Estimates, from a fitted model

# ML-estimated static dielectric constant
ZnCu3O4 = 10.5
Na2Mn2O5 = 11.3
Ba2V2ZnTe8 = 15.0
Na1.38Ag0.62MoO4 = 8.5
GdTiPO6 = 17.7
Pnma CePO3 = 12.1
Al0.51In0.49N = 10.2
SrCaMgGe2O7 = 9.9
Ba2O3 = 17.4
Co2MoN4 = 14.0
CaI4O11 = 11.2
ErTiVO6 = 17.5
Sr0.75Ba2.25InB3O9 = 10.4
PbRu2O6 = 30.4
Ho1.4In0.6O3 = 11.6
Ba3Zr2TiO9 = 84